These calculated values have been blurred a little, so none is exact.

Estimated E(impurity in Ge) − E(impurity in Si) for Na_i at the Ge/Si(001) heterointerface (1.69×10¹⁴ per cm²) (approximate HSE06): about -0.2 eV.
When an interstitial copper impurity at the film-substrate interface of GaAs on Ge(110) (1.46×10¹⁴ per cm²) (remark: another sort of site lies lower) is treated with approximate HSE06, the partition energy in GaAs relative to Ge is 0.23 eV.
Property: partitioning energy (bulk In0.5Al0.5As minus bulk InP); system: S in place of As or P at the interface of In0.5Al0.5As on InP(001) (1.43×10¹⁴ per cm²); approximate r2SCAN value: 0.00 eV.
The approximate r2SCAN value of the partitioning energy (bulk In0.5Ga0.5As minus bulk InP) for Zn in place of Ga or In at the interface of In0.5Ga0.5As on InP(001) (1.43×10¹⁴ per cm²) is about -0.3 eV.
The approximate r2SCAN E(impurity in Ge) − E(impurity in Si) for the Ge/Si(111) heterojunction with Al on an interfacial Ge or Si site (1.95×10¹⁴ per cm²) is -0.64 eV.
The partitioning energy (bulk Si minus bulk Si0.75Ge0.25) obtained with approximate HSE06 for H in an interfacial interstitial site of the Si-on-Si0.75Ge0.25(001) heterostructure (1.66×10¹⁴ per cm²) (remark: the alloy is an ordered stand-in) is 0.01 eV.
Turning to Be substituting for Ge or Si at the Si/Si0.75Ge0.25(001) interface (1.66×10¹⁴ per cm²) (remark: the alloy is an ordered stand-in), the approximate HSE06 partitioning energy (bulk Si minus bulk Si0.75Ge0.25) amounts to about 0.4 eV.
